Task: estimate the ML-r²SCAN+rVV10 with HSE06 band edges result for the RuB2(110) [Pmmn]/Pr2O3(0001) [P-3m1] interface (remark: this method failed a lab check; 4f levels left out).
Answer: E_c − E_F at the interface 1.96 eV

Q: What does ML-r²SCAN+rVV10 with HSE06 band edges give for the Pd5B2(100) [C2/c]/Ba2HfS4(001) [I4/mmm] interface (remark: this method failed a lab check)?
A: The E_c − E_F at the interface is -0.29 eV.

Task: estimate the ML-r²SCAN+rVV10 with HSE06 band edges result for the TiAl3(101) [I4/mmm]/Ag3PS4(010) [Pmn2_1] interface (remark: this method failed a lab check).
Answer: E_c − E_F at the interface 1.23 eV

Task: estimate the ML-r²SCAN+rVV10 with HSE06 band edges result for the Ni3P(100) [I-4]/BeTe(110) [F-43m] interface (remark: this method failed a lab check).
Answer: E_c − E_F at the interface 1.53 eV